Estimated by a model fitted to DFT

estimated HSE06 predicts that a nearest-neighbor pair of a chlorine atom at an interstitial site and a K_Si substitution in 4H-SiC has a complex binding energy with E_F at mid-gap of 1.91 eV.